Rough figures, taken from calculations and perturbed at random.

Note on carbon replacing germanium or silicon at the interface between the Ge layer and the Si0.25Ge0.75(001) substrate (1.59×10¹⁴ cm⁻²) (remark: the alloy is an ordered stand-in): total energy with the impurity replacing Ge in the first atomic layer of Si0.25Ge0.75 minus that with it at the main interface site with approximate r²SCAN is about -0.02 eV.
The energy of an interstitial in Si away from the interface, relative to the main interface site obtained with approximate r²SCAN for interstitial Br at the Si0.5Ge0.5/Si(110) interface (1.19×10¹⁴ cm⁻²) (remark: another sort of site lies lower; the alloy is an ordered stand-in) is 0.20 eV.
Modelling Cl as an interstitial at the interface of In0.5Al0.5As on In0.5Ga0.5As(001) (1.44×10¹⁴ per cm²) with approximate r²SCAN, one finds that the ΔE (interstitial in In0.5Al0.5As interior minus main interface site) is about 0.11 eV.
For the energy change on moving the impurity from the main interface site to the Ga site in the second atomic layer of GaAs of the Fe-for-Al or Fe-for-Ga substitution at the heterointerface of Al0.5Ga0.5As on (001)-oriented GaAs (1.56×10¹⁴ cm⁻²), approximate r²SCAN yields about 0.01 eV.
Estimated energy to move the impurity from the main interface site to the In site in the fourth atomic layer of In0.5Ga0.5P for Zn_Al, Zn_Ga or Zn_In at the In0.5Al0.5P/In0.5Ga0.5P(001) interface (1.55×10¹⁴ cm⁻²) (approximate r²SCAN): about 0.0 eV.
